{"compound": "Sr2Si3O8", "space_group": "P21", "system": "at 300 K", "method": "ML-r2SCAN", "lattice thermal conductivity without isotope scattering [W/(m K)]": 1.62}
{"compound": "P2S16Si3Sr3", "space_group": "P-1, No. 2", "system": "calculated at 300 K", "method": "ML-r2SCAN", "lattice thermal conductivity without isotope scattering [W/(m K)]": 0.70}
{"compound": "BeHg8Se16Zn7", "space_group": "R3m, No. 160", "method": "ML-r²SCAN+rVV10", "average lattice thermal conductivity κL at 300 K without isotope scattering (Boltzmann transport equation, r2SCAN) [W/(m K)]": 0.64}
{"compound": "Se4SnSr2Zn", "space_group": "Ccc2, No. 37", "system": "calculated at 300 K", "method": "ML-r²SCAN+rVV10", "lattice thermal conductivity without isotope scattering [W/(m K)]": 1.04}
{"compound": "Rb2TlNp2O7", "space_group": "P1", "method": "ML-r2SCAN", "average lattice thermal conductivity κL at 300 K without isotope scattering (Boltzmann transport equation, r2SCAN) [W/(m K)]": 1.45}
{"compound": "CdP2Si", "space_group": "P-4m2, No. 115", "system": "temperature: 300", "method": "ML-r2SCAN", "average lattice thermal conductivity κL at 300 K without isotope scattering (Boltzmann transport equation, r2SCAN) [W/(m K)]": 19.7}
{"compound": "Li2ThWO6", "space_group": "R3", "method": "ML-r2SCAN", "average lattice thermal conductivity κL at 300 K without isotope scattering (Boltzmann transport equation, r2SCAN) [W/(m K)]": 3.19}
{"compound": "Ag2Cr2MnS6", "space_group": "C2/m, No. 12", "system": "calculated at 300 K", "method": "ML-r2SCAN", "lattice thermal conductivity without isotope scattering [W/(m K)]": 6.3}